Estimates, from a fitted model

Columns: ML-estimated thermal conductivity κ [W/(m K)]; ML-estimated enthalpy of formation ΔH_f [eV per atom]; ML-estimated bulk modulus [GPa]; ML-estimated volume per atom [Å³]; ML-estimated modulus of rigidity [gigapascals]
Te₂NiB₆ (P-62m, hexagonal) 24 -0.09 100 12.53 67
VRbBr₆ 0.64 -1.09 12 31.8 5.4
PbMnLu₂S₅ 1.1 -1.58 63 22.7 31.2
MnZnP₂ 6.1 -0.37 80 17.05 41.5
Zn₀.₅Mg₀.₅Se 5.0 -1.17 57 24.3 21.1
SmSiNi 8 -0.80 110 18.78 44.0
Al₅Gd₃Se₁₂ 1.2 -1.48 51 24.8 25.2
La0.3Nd0.7B6 75 -0.50 170 10.12 120